{"formula": "Mn3CuPd12", "sg": "P4/mmm", "xc": "ML-r2SCAN meta-GGA", "DOS(E_F) [per eV per atom]": 0.88}